Neural-network predictions (not simulated directly).

Task: estimate the ML model of a dielectric-dependent hybrid + SOC result for NaTaO3/Ba0.5Pb0.5Hf0.25Ti0.75O3 on La0.5Bi0.5ScO3(001) (remark: this method failed a lab check).
Answer: VBM of NaTaO₃ relative to Ba₀.₅Pb₀.₅Hf₀.₂₅Ti₀.₇₅O₃ -0.69 eV

Q: What does ML-r2SCAN+rVV10 with HSE06 band edges give for Cu(111) on PbF2(110) (fluorite structure)?
A: The E_c − E_F at the interface is 2.46 eV.

Task: estimate the ML-r2SCAN+rVV10 result for amorphous Ti88Co10Ba2 oxide (remark: a learned potential made the glass).
Answer: material density 4.09 g/cm3

Q: What does ML-r²SCAN give for Lu₂Si₃SnO₉ (space group Ama2) (calculated at 300 K)?
A: The lattice thermal conductivity without isotope scattering is 2.69 W/mK.

Q: What does ML-r2SCAN+rVV10 give for the Co(0001)–TiO2-ended BaTiO₃(001) (cubic perovskite structure) interface (remark: this method failed a lab check)?
A: The work of separation (WoS) is 1.71 J m-2.

Q: What does ML-HSE give for KAgBi₂V₄O₁₄ (space group P2)?
A: The estimated energy band gap is 3.55 eV.

Task: estimate the ML-r2SCAN+rVV10 result for the Y(10-10)/1L-ZrS₂ junction.
Answer: unrelaxed W_sep 3.11 J m-2

Q: What does ML-r2SCAN+rVV10 give for a-As₅₃Ge₃₃Se₁₄ (remark: a learned potential made the glass)?
A: The ΔE_f is 0.05 eV atom⁻¹.

Task: estimate the ML-r2SCAN+rVV10 result for BL CoTe (remark: this method failed a lab check).
Answer: interlayer separation energy 0.368 J m-2

Q: What does ML-HSE give for Cs₂TaS₃ (space group P-1)?
A: The estimated energy band gap is 1.95 eV.

Task: estimate the ML-r2SCAN+rVV10 with HSE06 band edges result for the Pb(111)–LaAlO₃(10−10) (rhombohedral perovskite structure) interface.
Answer: E_c − E_F at the interface 1.59 eV

Task: estimate the ML-r²SCAN result for DyWO4Br (space group P-1).
Answer: hole effective mass m_h* 1.11 m_0

Task: estimate the ML-r2SCAN+rVV10 result for Si₂Se₃S (space group Cm).
Answer: hole effective mass m_h* 1.81 m_0

Q: What does ML-r²SCAN give for amorphous Ca73Al11H16 at 1.640 g/cm³ (remark: a learned potential made the glass)?
A: The dielectric constant κ (static) is 12.2.

Q: What does ML-r2SCAN+rVV10 give for a-In₄₃Te₅₇ (remark: a learned potential made the glass)?
A: The elastic modulus is 28.5 GPa.

Task: estimate the ML-r²SCAN result for Sc₆Cu₂Ge (space group Immm).
Answer: resistivity ρ at 300 K 189 micro-ohm cm